Ba3ScYN4 in Pnna, (0 0 1) face by ML-r2SCAN+rVV10 -> E_vac − E_VBM 1.84 eV